| Crystal | Space group | Case | Method | Remark | Result |
|---|---|---|---|---|---|
| triclinic In₂₃ReGe₈N₃₂ | #1 | - | ML-HSE06 | - | predicted band gap 0.41 eV |
| orthorhombic ScCu₂Sn₂S₆ | #46 | - | ML-r²SCAN | without LO-TO splitting | top zone-centre optical mode 342 cm^-1 |
| Sr4B12H13N9O6F10 | P21/m | - | ML-r2SCAN+rVV10 | - | formation energy per atom -2.05 eV atom⁻¹ |
| tetragonal Al₆Zn₄Fe₂₅B₅ | #140 | neutral vacancy on the B sublattice (VB), B-rich | ML-r²SCAN | - | formation energy E_f 1.34 eV |
| cubic ordered Mg₀.₇₅Cd₀.₂₅Se | #215 | Tb at the Mg position (TbMg) | an ML model of the study of a defect (r2SCAN+rVV10, against HSE06's band edges, with one trapped carrier's self-interaction removed) | further charges may be stable | defect formation energy at mid-gap under the most favorable growth conditions 0.55 eV |
| trigonal BaCu₂SnS₄ | #152 | Pd at the Sn position (PdSn), in the growth that favours it most | ML-r2SCAN with HSE06 band edges | further charges may be stable | midgap formation energy 1.42 eV |
| rhombohedral Y₂AgF₇ | #166 | - | ML-r²SCAN | - | electron effective mass m* 0.70 m_0 |
| tetragonal Sc₃Rh₂Ga | #123 | - | ML-r²SCAN | - | compression modulus 121 GPa |